Rough figures, taken from calculations and perturbed at random

| formula | case | functional | result |
|---|---|---|---|
| 4H-silicon carbide | V_C–V_C complex | approximate HSE06 hybrid DFT | acceptor ionization energy (0/-1) 2.37 eV |
| monoclinic hafnia | V_O–V_Hf complex | approximate HSE06 hybrid DFT | trap depth Ec − Et (-2/-3) 0.69 eV |